Machine-learning estimates, not calculations

## La(001)/rock salt-structured NbN(110) stack
surrogate r2SCAN+rVV10 results
remark: this method has passed no lab check, and failed one on pairs that react
interfacial work of separation: 3.1 J/m2

## PtSi(101) on HfSiO4(101)
surrogate r2SCAN+rVV10 results
remark: this method failed a lab check: work of separation
interfacial work of separation: 1.1 J/m2

## SmRh(111) on Rb2O(111)
surrogate r2SCAN+rVV10 results
remark: this method failed a lab check: work of separation
interfacial work of separation: 1.5 J/m2

## TiSi2(010) (Fddd) on Al(100)
surrogate r2SCAN+rVV10 results
interfacial work of separation: 2.4 J/m2

## Ta(100) on tetragonal YSi2(001)
surrogate r2SCAN+rVV10 results
interfacial work of separation: 4.3 J/m2

## Ir(111)/CrB-structured NbB(010) stack
surrogate r2SCAN+rVV10 results
remark: this method has passed no lab check, and failed one on pairs that react
interfacial work of separation: 5.5 J/m2

## IrF3(01-12) on FeP2(010)
surrogate r2SCAN+rVV10 results
interfacial work of separation: 2.4 J/m2

## P6422 TaSi2(10-10) on Cmcm Pd3S(110)
surrogate r2SCAN+rVV10 results
interfacial work of separation: 4.2 J/m2

## TmIn3(110) on Ho(0001)
surrogate r2SCAN+rVV10 results
interfacial work of separation: 2.6 J/m2

## XeIF7(001) on triclinic HfZrO4(001) [baddeleyite (001)]
surrogate r2SCAN+rVV10 results
interfacial work of separation: 0.4 J/m2

## P4/nmm BaHfN2(001) on Ima2 Sr2In2O5(100)
surrogate r2SCAN+rVV10 results
interfacial work of separation: 2 J/m2

## WTe2(001) on LaCd(110)
surrogate r2SCAN+rVV10 results
interfacial work of separation: 1.1 J/m2

## Pna21 ZnCl2(100) on I41/a CaWO4(101)
surrogate r2SCAN+rVV10 results
interfacial work of separation: 0.7 J/m2

## Ti3AlC(100) on ThSe(100)
surrogate r2SCAN+rVV10 results
interfacial work of separation: 2.7 J/m2

## RbLuSe2(0001) on Sr2NI(0001)
surrogate r2SCAN+rVV10 results
interfacial work of separation: 0.2 J/m2

## Cd(0001)/ZrO2(001) (baddeleyite type) stack
surrogate r2SCAN+rVV10 results
remark: this method failed a lab check: a work of adhesion's change between two substrates
interfacial work of separation: 0.5 J/m2

## LaZn(110) on Li2PdO2(001)
surrogate r2SCAN+rVV10 results
remark: this method failed a lab check: work of separation
interfacial work of separation: 1.5 J/m2

## CoSi2(110) on CoF2(110)
surrogate r2SCAN+rVV10 results
remark: this method failed a lab check: work of separation
interfacial work of separation: 1.2 J/m2

## Mo5Si3(101) on YPt2(111)
surrogate r2SCAN+rVV10 results
interfacial work of separation: 3.8 J/m2

## YGe(001) on Sn(100)
surrogate r2SCAN+rVV10 results
interfacial work of separation: 1.4 J/m2

## Im-3m Cr(100) on R3m NiS(11-20)
surrogate r2SCAN+rVV10 results
interfacial work of separation: 3.7 J/m2

## Ta(110) on K-ended KMgF3(001) (cubic perovskite structure)
surrogate r2SCAN+rVV10 results
remark: this method failed a lab check: a work of adhesion's change between two substrates
interfacial work of separation: 0.4 J/m2

## CuGaSe2(110) on TlErS2(0001)
surrogate r2SCAN+rVV10 results
interfacial work of separation: 0.2 J/m2

## NbTe2(20-1) on K2SiF6(111)
surrogate r2SCAN+rVV10 results
remark: this method failed a lab check: work of separation
interfacial work of separation: 0.2 J/m2

## Zr2Si(101) on CrB(111)
surrogate r2SCAN+rVV10 results
interfacial work of separation: 3.7 J/m2

## RbHoS2(11-20) on RbYS2(11-20)
surrogate r2SCAN+rVV10 results
interfacial work of separation: 0.6 J/m2

## InTe(111) on GeSe(100)
surrogate r2SCAN+rVV10 results
remark: this method failed a lab check: work of separation
interfacial work of separation: 0.4 J/m2

## Ru(10-10) on ZrNi3(10-10)
surrogate r2SCAN+rVV10 results
interfacial work of separation: 5.9 J/m2

## Zr2Si(101) on ThTe(110)
surrogate r2SCAN+rVV10 results
interfacial work of separation: 2.2 J/m2

## ZrTe(11-20) on Gd2BiO2(001)
surrogate r2SCAN+rVV10 results
interfacial work of separation: 1.8 J/m2

## YSi(111) on CdUO4(010)
surrogate r2SCAN+rVV10 results
remark: this method failed a lab check: work of separation
interfacial work of separation: 1.9 J/m2

## TaSi2(0001) on BaAgSb(11-20)
surrogate r2SCAN+rVV10 results
remark: this method failed a lab check: work of separation
interfacial work of separation: 1.6 J/m2